ML estimates for materials that may not exist (not first-principles results):

ML-DFT (r2SCAN) predicts that a (01-11)-oriented surface of Lu2 O2 Te1 (space group P-3m1) has an ionization energy of 4.1 eV. ML-DFT (r2SCAN) predicts that a (110)-oriented surface of bismuth gallium oxide BiGa2O5 (space group Pnnm) has an ionization energy of 6.4 eV. ML-DFT (r2SCAN) predicts that a (010)-oriented surface of Ca1 O4 P1 Rb1 (space group P2_1/m) has an ionization energy of 5.7 eV. ML-r2SCAN+rVV10 gives a (001)-oriented surface of lutetium hafnium tin telluride Lu2HfSnTe6 (space group C2/m) an ionization energy of 4.9 eV. ML-DFT (r2SCAN) gives a (20-1)-oriented surface of Cu3 O16 Si5 Zn3 (space group C2/m) an ionization energy of 6.6 eV. ML-DFT (r2SCAN) gives the (110) surface of Ca8AuP5 (space group I-4) an ionization energy of 3.6 eV. ML-DFT (r2SCAN) predicts that a (14-50)-oriented surface of Nb1 O12 P6 (space group R-3) has an ionization energy of 4.8 eV. ML-r2SCAN+rVV10 predicts that a (11-1)-oriented surface of C2 Cd2 O4 (space group P2_1/c) has an ionization energy of 6.1 eV.